Machine-learning estimates, not calculations

[ML-predicted r²SCAN+rVV10] cubic Mo(100) deposited on orthorhombic Cu₂HgSiSe₄(010) (remark: this method failed a lab check: work of separation): ideal work of separation = 2.9 J m⁻²
[ML-predicted r²SCAN+rVV10] tetragonal AgAlS₂(101) deposited on tetragonal Ga₂Te₅(121): ideal work of separation = 0.62 J m⁻²
[ML-predicted r²SCAN+rVV10] Fm-3m Cu(110) on Fm-3m Pb(100): ideal work of separation = 1.98 J m⁻²
[ML-predicted r²SCAN+rVV10] tetragonal Hf₅Te₄(100) deposited on cubic Cu₂O(110) (remark: this method failed a lab check: work of separation): ideal work of separation = 1.32 J m⁻²
[ML-predicted r²SCAN+rVV10] cubic Li₂S(111) deposited on hexagonal InN(0001)B: ideal work of separation = 1.37 J m⁻²
[ML-predicted r²SCAN+rVV10] cubic Cu(111) deposited on rhombohedral RbTbSe₂(101̄1) (remark: this method failed a lab check: work of separation): ideal work of separation = 0.73 J m⁻²
[ML-predicted r²SCAN+rVV10] orthorhombic Ir₂Si(010) deposited on rhombohedral B₁₃C₂(011̄2): ideal work of separation = 3.87 J m⁻²
[ML-predicted r²SCAN+rVV10] CuZn(110) on an YPO₄(100) substrate (remark: this method failed a lab check: a work of adhesion's change between two substrates): ideal work of separation = 0.63 J m⁻²
[ML-predicted r²SCAN+rVV10] cubic TbMg(100) deposited on tetragonal LaCuOS(001) (remark: this method failed a lab check: work of separation): ideal work of separation = 2.63 J m⁻²
[ML-predicted r²SCAN+rVV10] orthorhombic Sr₃GeO(010) deposited on tetragonal NiSi₃P₄(100): ideal work of separation = 1.42 J m⁻²
[ML-predicted r²SCAN+rVV10] cubic LaSe(100) deposited on cubic Co₂FeAl(110): ideal work of separation = 2 J m⁻²
[ML-predicted r²SCAN+rVV10] cubic LaMg(110) deposited on cubic ZnGa₂O₄(110) (remark: this method failed a lab check: work of separation): ideal work of separation = 3.44 J m⁻²